a VS2 contact to WSe2 monolayer was studied in ML-r²SCAN+rVV10 with HSE06 band edges (remark: this method failed a lab check), where its electron barrier equals 1.75 eV.